# A fitted model's guesses for possibly hypothetical materials

At the ML-r²SCAN shifted to the HSE06 gap level, SrAg2S2 (space group I4/mmm, No. 139) shows a n(E ⊥ c) at 589 nm of 2.79.
According to ML-r2SCAN meta-GGA, Lu2Sc3Zn5Au10 (space group I-4m2, No. 119) has an unscreened Drude ħω_p of 4.75 eV.
At the ML-r²SCAN+U+rVV10 shifted to the HSE06 gap level, Ti3SBr4O3 (space group P3, No. 143) shows an ideal PCE at 0.5 μm absorber thickness (direct transitions only) of 14.5 %.
According to ML-r2SCAN meta-GGA, Sc2ZnAl3 (space group Pmm2, No. 25) has a θD of 563 K.
According to ML-r²SCAN+U+rVV10, manganese(II) chloride (MnCl2) (space group P-3m1, No. 164) (T/K = 300) has a phonon thermal diffusivity Dph of 2.39 mm²/s.
According to ML-r²SCAN+U, Mg2TiTa2O8 (space group C2/c) has an optical anisotropy Δn of 0.150.
At the ML-r²SCAN+U level, TlCdF3 (space group P63/mmc) shows a phonon free energy Fph(1000 K) of -444 meV per atom.
According to ML-r2SCAN meta-GGA, the (001) facet of C11H8BrN3O (space group P-1, No. 2) has a predicted forbidden gap width at the crystal surface of 2.52 eV.
At the ML-r²SCAN + SOC level, RhGe2O(AsO4)3 (space group P321, No. 150) shows a valence-band spin splitting of 1.07 meV.
At the ML-r2SCAN meta-GGA level, Sr3Be2BiF13 (space group P42/nmc) shows a vt of 2.55 km s⁻¹.
At the ML-r²SCAN with HSE06 band edges level, Fe on Te's site in Mg3CdTe4 (space group P-43m) (in the growth that favours it most) (remark: further charges may be stable) shows a defect formation energy at the valence band maximum (q = +2) of 1.54 eV.
According to ML-r2SCAN meta-GGA, Mn2GaSnIr2Pt5Au (space group P-1, No. 2) has an ωp,min of 2.36 eV.